Estimates for ideal, clean interfaces

P-3m1 PtTe2(0001) on Pm-3m Ti3InN(100) by ML-predicted r²SCAN+rVV10 -> work of separation per unit area 1.75 J/m2
Co2MnSi (111) (Fm-3m) on a NbAs (101) (I41md) substrate by ML-predicted r²SCAN+rVV10 -> work of separation per unit area 3.6 J/m2
TiTc (100) (Pm-3m) on a BaAg2 (112) (Imma) substrate by ML-predicted r²SCAN+rVV10 -> work of separation per unit area 2.29 J/m2
NiB (110) (Cmcm) on a GaAs (100) (F-43m) substrate by ML-predicted r²SCAN+rVV10 (remark: this method failed a lab check: work of separation) -> work of separation per unit area 1.99 J/m2
NiSb (10-11) (P63/mmc) on an IrAs3 (100) (Im-3) substrate by ML-predicted r²SCAN+rVV10 (remark: this method failed a lab check: work of separation) -> work of separation per unit area 1.98 J/m2
BaSnO3 (100) (Pm-3m) on an InGaAs2 (001) (P-4m2) [zincblende (100)] substrate by ML-predicted r²SCAN+rVV10 -> work of separation per unit area 1.47 J/m2
MoSi2 (101) (I4/mmm) on a MgTe (10-10) (P63mc) substrate by ML-predicted r²SCAN+rVV10 (remark: this method failed a lab check: work of separation) -> work of separation per unit area 0.81 J/m2
CuInS2 (101) (I-42d) on a ZnSb (010) (Pbca) substrate by ML-predicted r²SCAN+rVV10 -> work of separation per unit area 0.72 J/m2